Machine-learning estimates, not calculations

According to ML-r²SCAN+rVV10, P6222 NbGe2(10-11) on P63/mmc LaSeF(0001) (remark: this method failed a lab check: work of separation) has a work of separation of 0.83 J/m². According to ML-r²SCAN+rVV10, a film of Fm-3m Co2FeAl (110) on C2/m Pt3Si (11-1) has a work of separation of 4 J/m². According to ML-r²SCAN+rVV10, a film of Fm-3m TiN (100) on Fm-3m VH2 (111) has a work of separation of 1.59 J/m². At the ML-r²SCAN+rVV10 level, a film of I4/mcm Co2B (110) on Cmcm VB (010) shows a work of separation of 5.92 J/m². According to ML-r²SCAN+rVV10, a film of P4132 Ta3Al2C (110) on Fd-3m Gd2Ti2O7 (110) (remark: this method failed a lab check: work of separation) has a work of separation of 2.03 J/m². At the ML-r²SCAN+rVV10 level, Ca-terminated orthorhombic perovskite-structured CaZrO3 (010) covered by Hf (0001) (remark: this method failed a lab check: a work of adhesion's change between two substrates) shows a work of separation of 1.78 J/m². According to ML-r²SCAN+rVV10, a film of Cmcm HfTe5 (010) on Fm-3m Na2O (111) (remark: this method failed a lab check: work of separation) has a work of separation of 0.28 J/m². According to ML-r²SCAN+rVV10, a film of P63/mmc Ta4AlC3 (0001) on Pm-3m SmRh (100) has a work of separation of 4.62 J/m². At the ML-r²SCAN+rVV10 level, a film of Pm-3m HoHg (100) on C2/c BiVO4 (010) (remark: this method failed a lab check: work of separation) shows a work of separation of 3.57 J/m². At the ML-r²SCAN+rVV10 level, a film of Fm-3m Cu (110) on Pbam Y4C5 (010) shows a work of separation of 3.04 J/m². According to ML-r²SCAN+rVV10, a film of Pm-3m TbHg (100) on I4/mmm WSi2 (101) has a work of separation of 3.39 J/m². At the ML-r²SCAN+rVV10 level, Im-3m Ta(110) on I41/amd Mo2N(100) shows a work of separation of 4.65 J/m².